Rough figures, taken from calculations and perturbed at random.

For the ΔE<sub>seg</sub> (Si<sub>0.75</sub>Ge<sub>0.25</sub> bulk → interface) for the Na interstitial at the interface between the Si layer and the underlying Si<sub>0.75</sub>Ge<sub>0.25</sub>(001) (1.66·10¹⁴ at./cm²) (remark: the alloy is an ordered stand-in), the approximate r²SCAN value is 0.0 eV.
Note that the approximate r²SCAN (VASP, relaxed) E<sub>seg</sub> relative to the bulk for B substituting for Ge in the amorphous layer at the Ti<sub>0.50</sub>(Si,Ge)0.50/Si<sub>0.5</sub>Ge<sub>0.5</sub> interface (site 3, coordinated by 4 Ti and 3 Si, wide sample 3) is -0.9 eV.
This section concerns F incorporated on the C sublattice in 4H-SiC (P6<sub>3</sub>mc, no. 186), whose (0/-1) level's depth below the conduction band minimum in approximate HSE is 0.79 eV.
Within the approximate r²SCAN approximation, the change in ΔE<sub>v</sub> and ΔE<sub>c</sub> (GaAs − Ge) for Se_Ge at the GaAs/Ge(001) heterointerface (0.78·10¹⁴ at./cm²) takes the value about 0.2 eV.
The approximate HSE06 + spin-orbit coupling functional places the valence band discontinuity ΔE<sub>v</sub> (positive if higher in Al<sub>0.9375</sub>Ga<sub>0.0625</sub>As<sub>0.5625</sub>P<sub>0.4375</sub>) for Al0.9375Ga0.0625As0.5625P0.4375/GaAs on GaAs(110) at -0.7 eV.
Our approximate HSE estimate of the metastable (+4/+3) level's depth below the conduction band minimum for Fe incorporated on the Ga sublattice paired with S incorporated on the O sublattice in beta-Ga<sub>2</sub>O<sub>3</sub> (C2/m, no. 12) (remark: Fe_Ga–S_O(+4) may not be converged) is 2.12 eV.
